Estimates for ideal, clean interfaces

Within ML-r²SCAN+rVV10, P21/c Pd7Se2(001) on Pm-3m TlCl(100) (remark: this method failed a lab check: work of separation) is found to have a work of separation of 0.84 J/m². a NiSb2 (010) [Pnnm]/YPt2 (110) [Fd-3m] junction was studied in ML-r²SCAN+rVV10, where its work of separation equals 2.38 J/m². a V3B2 (201) [P4/mbm]/AgBr (110) [Fm-3m] junction was studied in ML-r²SCAN+rVV10 (remark: this method failed a lab check: work of separation), where its work of separation equals 1.99 J/m². Within ML-r²SCAN+rVV10, Pmmn Cu3Al(100) on R-3m PdCoO2(01-12) is found to have a work of separation of 2.33 J/m².